Machine-learning estimates, not calculations

{"formula": "MgPd(110)/Ta2Ni(211) interface", "xc": "ML-r2SCAN+rVV10", "work of separation W_sep [J m⁻²]": 3.28}
{"formula": "FePt(101)/MgPSe3(0001) interface", "xc": "ML-r2SCAN+rVV10", "remark": "this method failed a lab check: work of separation", "work of separation W_sep [J m⁻²]": 1.1}
{"formula": "TaC(100)/NbAu2(11-20) interface", "xc": "ML-r2SCAN+rVV10", "work of separation W_sep [J m⁻²]": 2.7}
{"formula": "SrMg2As2(0001)/ε-GaSe(0001) interface", "xc": "ML-r2SCAN+rVV10", "work of separation W_sep [J m⁻²]": 0.34}
{"formula": "SnO2(110)/RbHoS2(11-20) interface", "xc": "ML-r2SCAN+rVV10", "work of separation W_sep [J m⁻²]": 0.97}
{"formula": "C40-structured VSi2(0001) with a Na(110) overlayer", "xc": "ML-r2SCAN+rVV10", "remark": "this method has passed no lab check, and failed one on pairs that react", "work of separation W_sep [J m⁻²]": 1.07}
{"formula": "P63/mmc Be(0001) on R-3m KErTe2(10-14)", "xc": "ML-r2SCAN+rVV10", "remark": "this method failed a lab check: work of separation", "work of separation W_sep [J m⁻²]": 0.73}
{"formula": "Y2BiO2(001)/SnTe(111) interface", "xc": "ML-r2SCAN+rVV10", "remark": "this method failed a lab check: work of separation", "work of separation W_sep [J m⁻²]": 1.99}
{"formula": "NbTe4(111)/PdSb2(111) interface", "xc": "ML-r2SCAN+rVV10", "work of separation W_sep [J m⁻²]": 1.6}
{"formula": "Pb(100)/PrB6(111) interface", "xc": "ML-r2SCAN+rVV10", "work of separation W_sep [J m⁻²]": 0.83}
{"formula": "BiAlO3(11-20)/YNiSb(110) interface", "xc": "ML-r2SCAN+rVV10", "work of separation W_sep [J m⁻²]": 2.21}
{"formula": "Hf(10-11)/NbSe2(0001) interface", "xc": "ML-r2SCAN+rVV10", "work of separation W_sep [J m⁻²]": 2.96}
{"formula": "ilmenite-structured ZnTiO3(10−14) with a Mo(110) overlayer", "xc": "ML-r2SCAN+rVV10", "remark": "this method failed a lab check: a work of adhesion's change between two substrates", "work of separation W_sep [J m⁻²]": 2.14}
{"formula": "ZnSe(110)/ZnSnP2(110) interface", "xc": "ML-r2SCAN+rVV10", "work of separation W_sep [J m⁻²]": 1.43}
{"formula": "Im-3m Fe(110) on P2/c YTaO4(010)", "xc": "ML-r2SCAN+rVV10", "remark": "this method failed a lab check: work of separation", "work of separation W_sep [J m⁻²]": 1.12}
{"formula": "Nb5Te4(110)/Ga(111) interface", "xc": "ML-r2SCAN+rVV10", "work of separation W_sep [J m⁻²]": 0.87}
{"formula": "ScAlN2(100) [wurtzite (11-20)]/CaPdF6(01-12) interface", "xc": "ML-r2SCAN+rVV10", "work of separation W_sep [J m⁻²]": 2.78}
{"formula": "Pm-3m ScAl3(111) on Pm-3m PrB6(111)", "xc": "ML-r2SCAN+rVV10", "work of separation W_sep [J m⁻²]": 2.8}
{"formula": "Pnma NiSi(001) on I4/mmm Ba4As2O(001)", "xc": "ML-r2SCAN+rVV10", "remark": "this method failed a lab check: work of separation", "work of separation W_sep [J m⁻²]": 1.57}
{"formula": "TaSe3(001)/Lu2Ti2O7(110) interface", "xc": "ML-r2SCAN+rVV10", "remark": "this method failed a lab check: work of separation", "work of separation W_sep [J m⁻²]": 0.4}
{"formula": "MnTiO3(0001)/BaMg2P2(0001) interface", "xc": "ML-r2SCAN+rVV10", "work of separation W_sep [J m⁻²]": 1.41}
{"formula": "Ti8C5(01-12)/Sr2ZnN2(001) interface", "xc": "ML-r2SCAN+rVV10", "remark": "this method failed a lab check: work of separation", "work of separation W_sep [J m⁻²]": 1.1}
{"formula": "F-43m InSb(110) on P-43m Cu3TaSe4(110)", "xc": "ML-r2SCAN+rVV10", "work of separation W_sep [J m⁻²]": 0.55}
{"formula": "Ag(100)/HfB2(11-20) interface", "xc": "ML-r2SCAN+rVV10", "work of separation W_sep [J m⁻²]": 2.73}
{"formula": "I41/amd Sn(110) on Fd-3m HfW2(111)", "xc": "ML-r2SCAN+rVV10", "work of separation W_sep [J m⁻²]": 3.51}
{"formula": "P21/m Nb2Se3(10-1) on Fm-3m ScN(100)", "xc": "ML-r2SCAN+rVV10", "remark": "this method failed a lab check: work of separation", "work of separation W_sep [J m⁻²]": 0.71}
{"formula": "MgPSe3(0001)/FeF2(001) interface", "xc": "ML-r2SCAN+rVV10", "work of separation W_sep [J m⁻²]": 0.43}
{"formula": "TiAl3(001)/ZrS(001) interface", "xc": "ML-r2SCAN+rVV10", "work of separation W_sep [J m⁻²]": 1.47}
{"formula": "B-type pentoxide-structured Ta2O5(111) with a TiAl(101) overlayer", "xc": "ML-r2SCAN+rVV10", "remark": "this method failed a lab check: a work of adhesion's change between two substrates", "work of separation W_sep [J m⁻²]": 1.82}
{"formula": "fcc Co(110)/ferroelectric orthorhombic ZrO2(100) interface", "xc": "ML-r2SCAN+rVV10", "remark": "this method failed a lab check: work of separation", "work of separation W_sep [J m⁻²]": 1.59}
{"formula": "Cu(100)/SrMoO4(101) interface", "xc": "ML-r2SCAN+rVV10", "remark": "this method failed a lab check: work of separation", "work of separation W_sep [J m⁻²]": 0.64}
{"formula": "V3B4(001)/Nb5Te4(110) interface", "xc": "ML-r2SCAN+rVV10", "work of separation W_sep [J m⁻²]": 2.37}